Estimated by a model fitted to DFT

Within ML-estimated HSE06, Ga at a C site beside a F_C substitution in 4H-SiC (P63mc) (remark: shallow levels aren't counted) is found to have a transition level above valence band (0/-1) of 3.11 eV.